formula & space group & system & theory & remark & transition level ε(+/0) measured from the VBM [eV] \\
\hline
antimony phosphate & P2$_1$/m & Sn incorporated on the Sb sublattice (Sn$_{\mathrm{Sb}}$) & ML-r2SCAN+rVV10 with HSE06 band edges & further charges may be stable & 1.67 \\
SnSiS$_3$ & P2$_1$/c & Sn-on-Si antisite defect (Sn$_{\mathrm{Si}}$) & ML-r2SCAN+rVV10 with HSE06 band edges & further charges may be stable & 0.17 \\
RaMoO$_3$(SeO$_3$) & P2$_1$/c & O self-interstitial (O$_{\mathrm{i}}$) & ML-HSE06 hybrid DFT & further charges may be stable & 1.25 \\
HfCe$_3$O$_8$ & I$\bar{4}$2m & Hf self-interstitial (Hf$_{\mathrm{i}}$) & ML-r2SCAN with HSE06 band edges & further charges may be stable & 3.21 \\